Crystal	Symmetry	Theory	Shear modulus [GPa]
ReCuN2	R3m	ML-r²SCAN	104
Y6SrO6N2	Fm-3m	ML-r²SCAN	100
ScGeTe3	R-3	ML-r²SCAN+rVV10	17
SnMnBi2S6	P-1	ML-r²SCAN+rVV10	22